# Output of a DFT surrogate for known or invented materials

ML-r2SCAN+rVV10 run on Bi2Se3(0001)/Rb2Te(111) interface finished: dipole potential step across the interface = 1.39 eV
ML-r2SCAN+rVV10 run on Nb3Te(100)/AlGaN2(100) [wurtzite (11-20)] interface finished: dipole potential step across the interface = -0.64 eV
ML-r2SCAN+rVV10 run on Bi(01-12)/LaCuO2(01-12) interface finished: dipole potential step across the interface = 0.49 eV
ML-r2SCAN+rVV10 run on TiS2(0001)/InSb(110) interface finished: dipole potential step across the interface = 1.39 eV
ML-r2SCAN+rVV10 run on Cu2HgSiTe4(001)/InSe(0001) [P-6m2] interface finished: dipole potential step across the interface = 0.23 eV
ML-r2SCAN+rVV10 run on Pt(110)/NaScO2(0001) interface finished: dipole potential step across the interface = 3.84 eV
ML-r2SCAN+rVV10 run on Si(110)/GeSb2Te4(0001) interface finished: dipole potential step across the interface = 0.43 eV
ML-r2SCAN+rVV10 run on Pm-3m NdHg(100) on P31c Ge3N4(10-10) finished: dipole potential step across the interface = -0.95 eV
ML-r2SCAN+rVV10 run on MgGeAs2(101)/ZnSb2O6(100) interface finished: dipole potential step across the interface = -1.78 eV
ML-r2SCAN+rVV10 run on Sm(0001)/Ca2Nb2O7(110) interface, coincidence cell 2 finished: dipole potential step across the interface = 0.01 eV
ML-r2SCAN+rVV10 run on Pm-3m TmTl(110) on Pm-3m CsCl(110) finished: dipole potential step across the interface = 2.61 eV
ML-r2SCAN+rVV10 run on Fm-3m LiBr(100) on C2/m Ga4GeO8(20-1), fit 2 finished: dipole potential step across the interface = -0.54 eV
ML-r2SCAN+rVV10 run on K2PdCl4(001)/ZnF2(110) interface finished: dipole potential step across the interface = -0.78 eV
ML-r2SCAN+rVV10 run on CdGeAs2(100)/GaF3(11-20) interface, coincidence cell 3 finished: dipole potential step across the interface = -2.55 eV
ML-r2SCAN+rVV10 run on RuO2(101)/CaZnF4(101) interface finished: dipole potential step across the interface = 0.06 eV
ML-r2SCAN+rVV10 run on TiO2(101) [P42/mnm]/MgAl2Se4(0001) interface finished: dipole potential step across the interface = 0.20 eV
ML-r2SCAN+rVV10 run on CuAlTe2(001)/cubic SrZrO3(110) interface finished: dipole potential step across the interface = 0.82 eV
ML-r2SCAN+rVV10 run on rhombohedral Al2O3(0001)/CaF2(111) interface, coincidence cell 2 finished: dipole potential step across the interface = 0.45 eV
ML-r2SCAN+rVV10 run on Si3Ge(210) [diamond structure (310)]/SrTiO3(100) interface finished: dipole potential step across the interface = 0.97 eV
ML-r2SCAN+rVV10 run on Fd-3m ZnAl2O4(110) on Pna21 ZnGeN2(100) finished: dipole potential step across the interface = 0.13 eV
ML-r2SCAN+rVV10 run on C2/m Sc2Si2O7(010) on P63/mmc LiNbO2(0001) finished: dipole potential step across the interface = 1.45 eV
ML-r2SCAN+rVV10 run on SrHBr(001)/PbZrO3(100) interface finished: dipole potential step across the interface = 0.09 eV
ML-r2SCAN+rVV10 run on TiPtGe(100)/BiSe2(100) interface finished: dipole potential step across the interface = -0.61 eV
ML-r2SCAN+rVV10 run on Na3AgO2(011)/BeTe(110) interface, coincidence cell 2 finished: dipole potential step across the interface = -1.40 eV
ML-r2SCAN+rVV10 run on R-3m MgAl2Se4(0001) on I-4 Cu2ZnSnS4(100) finished: dipole potential step across the interface = -0.16 eV
ML-r2SCAN+rVV10 run on TiB2(10-12)/hexagonal BN(0001) interface finished: dipole potential step across the interface = 0.79 eV
ML-r2SCAN+rVV10 run on P-6m2 MoP(10-10) on Fd-3m Mg2GeO4(111) finished: dipole potential step across the interface = 0.77 eV
ML-r2SCAN+rVV10 run on Au(100)/ZnAl2Se4(100) interface finished: dipole potential step across the interface = -0.56 eV
ML-r2SCAN+rVV10 run on NbAs(001)/polar orthorhombic ZrO2(110) interface, coincidence cell 3 finished: dipole potential step across the interface = 1.44 eV
ML-r2SCAN+rVV10 run on NbP(101)/Ca4Bi2O(001) interface finished: dipole potential step across the interface = 1.24 eV
ML-r2SCAN+rVV10 run on BaBiO3(10-1)/GaAs(110) interface finished: dipole potential step across the interface = -0.31 eV
ML-r2SCAN+rVV10 run on Rb2HgO2(101)/Cu2ZnSnS4(100) interface, coincidence cell 2 finished: dipole potential step across the interface = -1.93 eV